Values estimated by a neural network for possibly hypothetical materials (not simulated directly):

- P63/mmc Nb4AlC3(0001) on Cmcm YGe(010): ML-r²SCAN+rVV10 (remark: this method failed a lab check) ideal work of separation (W_sep) 2.72 J m-2